Properties predicted by machine learning for known or invented materials (not simulated directly)

ML-r²SCAN predicts that La8MgGa3Ni12Ru4Au12 [P3m1] has a transverse acoustic velocity of 1.85 km/s.